{"formula": "orthorhombic K3NaZr2F12 (100)", "sg": "#30", "xc": "ML-r2SCAN+rVV10", "surface energy [J/m²]": 0.41}
{"formula": "Ba3MgNb2O9(11-20) (P-3m1) deposited on Pt3Si(10-1) (C2/m)", "xc": "ML-r2SCAN+rVV10", "remark": "this method failed a lab check", "work of separation [J/m²]": 1.51}
{"formula": "HgSbTeAs2Au", "sg": "I212121", "xc": "ML-r2SCANh", "formation energy [eV per atom]": -0.02}
{"formula": "a-SiMgYAlON (32.1 at.% Si, 4.5 at.% Mg, 2.5 at.% Y, 2.1 at.% Al, 25.9 at.% O and 33 at.% N)", "xc": "ML-r2SCAN with HSE06's shift", "remark": "a learned potential made the glass; this method failed a lab check", "estimated Tauc gap [eV]": 4.85}